Estimates, from a fitted model

# ML-estimated band gap [electronvolts]; ML-estimated volume per atom [Å³]; ML-estimated thermal conductivity κ [W/(m K)]; ML-estimated bulk modulus [GPa]; ML-estimated formation enthalpy per atom [eV atom⁻¹]
Ti2.75Ru0.25O5 0.72 10.63 2.91 200 -3.13
Ba3SbP (Pm-3m, cubic) 1.00 38.5 0.90 31 -1.19
Al0.65Mn0.35N 2.81 10.47 15.4 170 -1.23
NdB2.95Fe0.05O6 4.01 10.35 4.48 130 -3.02
CsH0.94Bi0.06 2.97 33.1 1.10 7.9 -0.31
MgW0.92Te0.08O4 3.92 10.99 4.33 150 -2.55
Sr2.1Pr0.9Ge0.63Sb2.37Se8 1.13 27.9 0.419 36 -1.14
CsZn4P0.3As2.7 0.95 23.0 1.28 39 -0.39
BaMgSnO4 4.01 14.19 2.98 110 -2.66
FeNiO3 1.64 9.67 10.3 190 -1.45
Lu2C4Br2Cl9 4.89 25.9 1.45 13 -1.16
Zn0.7S0.69Ga0.31P0.3 2.71 20.0 6.6 75 -0.87
MoS0.86Se1.14 1.67 19.04 33.3 51 -0.88
TeAs2O6 4.06 13.84 2.63 41 -1.27
Cs2Zn0.97Hg0.03Ge3Te8 1.08 36.3 0.59 16 -0.48
Pnma TaNa0.03Tl0.97S3 0.80 23.2 0.80 34 -0.88
Cu2ZnSnO1.08Se2.92 1.08 20.2 1.85 69 -0.66
EuLi2ReZrS6 1.04 19.92 1.34 57 -1.47
Al0.04B0.96N 5.86 7.92 88 230 -1.32
Ba2HfS2Te2 1.01 31.1 0.76 51 -1.94
BiNaSe3 1.14 27.7 0.72 26 -0.53
KFeGe2O6 2.76 13.60 3.73 76 -1.92
RbRhO2 1.78 14.78 5.4 100 -1.26
Be2.75In0.25As2 1.03 15.14 7.8 79 -0.27
Ir0.1Ge0.9O2 3.23 11.79 10.5 100 -1.81
Sc2HgS4 1.68 21.9 2.05 80 -1.62
LaSTeO 1.51 22.8 9.5 56 -2.14
LiTi2F7 4.06 11.84 2.34 57 -3.54
AsFMgNa2O4 5.65 12.37 2.46 66 -2.40
Zn3Fe2Si6O18 3.27 11.18 4.18 130 -2.62
Pnma NiAgS 0.49 15.27 3.38 90 -0.24
MgCu2SiO4 2.87 11.31 2.02 110 -2.15